Values estimated by a neural network for materials that may not exist (not simulated directly):

ML-r2SCAN+rVV10 run on amorphous Fe65Si35 oxide (remark: a learned potential made the glass) finished: Young modulus = 76 GPa
ML-r2SCAN+rVV10 with HSE06 band edges run on Fm-3m Li2S(110) on P63/mmc WSe2(0001) finished: valence band offset Ev(Li₂S) − Ev(WSe₂) = -0.87 eV
ML-r2SCAN with HSE06's shift run on amorphous Ti77Ag17Nb6 oxide (remark: a learned potential made the glass; this method failed a lab check) finished: predicted Tauc band gap = 3.72 eV
ML-DFT (r2SCAN) run on AlNb₄Ag₂Sr (space group P-31m) finished: ΔHf = 0.01 eV per atom
ML-r2SCAN+rVV10 run on a-Ge–Hf–O (30.3 at.% Ge, 3 at.% Hf and 66.7 at.% O) (remark: a learned potential made the glass) finished: mass per unit volume = 4.06 g cm⁻³
ML-r2SCAN+U run on RaMn3(As2O7)2 (space group Pnnm), at 300 K finished: isotopically pure κph = 1.80 W/(m·K)
ML-DFT (r2SCAN) run on PuTeI (space group P42/mmc) finished: bulk resistivity at room temperature = 87 μΩ-cm
ML-hybrid DFT (HSE06) run on Ga₃AsSe₃ (space group Cm), N-for-Se substitution (remark: further charges may be stable) finished: charge-state transition level (0/1-) referenced to the VBM = 0.17 eV